Estimates for ideal, clean interfaces

| Formula | Theory | Remark | Work of separation [J/m²] |
|---|---|---|---|
| Hf2Ge(112)/TmTl(111) interface | surrogate r²SCAN+rVV10 | - | 2.95 |
| R-3m PdCoO2(01-15) on Cmcm TaB(111) | surrogate r²SCAN+rVV10 | - | 4.06 |
| AlInAs2(112) [zincblende (110)]/KSmS2(10-14) interface | surrogate r²SCAN+rVV10 | - | 0.59 |
| Pm-3m VIr3(111) on Pnma Co2Si(001) | surrogate r²SCAN+rVV10 | - | 4.8 |
| ZrTe2(0001)/Hf3AlN(001) interface | surrogate r²SCAN+rVV10 | - | 1.45 |
| Mo3Al2C(100)/rhombohedral InSe(0001) interface | surrogate r²SCAN+rVV10 | this method failed a lab check: work of separation | 1.04 |
| Pm-3m LaB6(111) on Im-3m Na(111) | surrogate r²SCAN+rVV10 | - | 1.09 |
| Nb(110)/BeO(11-20) interface | surrogate r²SCAN+rVV10 | this method failed a lab check: work of separation | 1.28 |